Estimates, from a fitted model

# ML-estimated thermal conductivity κ [W/(m K)]
Ca2TiO4 | 3.25
Mg₂Ge₀.₉Si₀.₁ | 4.26
LaCu4P12 (space group Im-3) | 3.40
Bi2S2.71Te0.29 | 0.70
Co₀.₂Ca₀.₈O | 4.68
IrCo₀.₈Rh₀.₂Sb₂ | 10.9
Sr₂SeO₅ (space group C2/c, #15) | 1.70
NaLuMo₂O₈ (space group C2/c, #15) | 2.79
Au₅Er | 37.8
Zr1.12Ir0.833Rh0.147Ni0.9 | 8.2
As2Au | 15.0
Eu₂Se₃O₁₂ | 3.16
Cd₀.₅₃Mn₀.₄₇Te (space group F4̄3m, #216) | 1.98
Mn₅PPd₂ | 6.9
Sr(HO)2 | 8.1
Si0.99Ge0.01 | 64
MnSiAg₃F₉ | 0.84
NdPSe2O | 1.49
Mg₂Ge₀.₉₅Zr₀.₀₅S₄ | 1.87
Ho₉Nd₃La₂S₂₁ | 1.23
GaAs₀.₇₈P₀.₂₂ (space group F4̄3m, #216) | 13.7
Zr₂NiO₅ | 4.06
V₄SiTe₄ | 1.78
Ca₂BaAs₂ | 3.05
PtInZn2 | 42.6
Mg₆SeS₅ | 3.65
Bi₃Fe₄TbO₁₂ | 2.43
Zr₀.₀₁Ti₀.₉₉₇S₂ | 5.8
Cd₀.₈₈Zn₀.₁₂Te | 2.47
ZnAl₂ | 139
RbCo2F5 | 2.01
PtZr₅Sb₃ | 7.8